# Output of a DFT surrogate for real and hypothetical materials

Calculations on SrAg3As2 in C2/m with ML-r²SCAN yield an interband ε2 (2 eV) of 12.4.